Machine-learning estimates, not calculations

ML-r2SCAN+rVV10 run on P63/mmc Ti2AlN(10-10) on P21/m Pt6Si5(001) finished: separation work = 2.48 J m-2
ML-r2SCAN+rVV10 run on V3Si(100)/MgSe2(100) interface (remark: this method failed a lab check: work of separation) finished: separation work = 3.28 J m-2
ML-r2SCAN+rVV10 run on triclinic HfZrO4(110) [baddeleyite (110)]/HfS2(0001) interface finished: separation work = 0.49 J m-2
ML-r2SCAN+rVV10 run on HgIn(01-12)/tetragonal MoO2(101) interface finished: separation work = 1.19 J m-2
ML-r2SCAN+rVV10 run on R-3c LaCuO3(01-12) on Pm-3m Rb3AuO(100) (remark: this method failed a lab check: work of separation) finished: separation work = 1.7 J m-2
ML-r2SCAN+rVV10 run on TiSi2(021) (Cmcm)/YAg(110) interface finished: separation work = 2.81 J m-2
ML-r2SCAN+rVV10 run on Sb2Te(0001)/TiAl(001) interface finished: separation work = 2.8 J m-2
ML-r2SCAN+rVV10 run on Cu2SnTe3(010)/WSi2(001) interface finished: separation work = 1.09 J m-2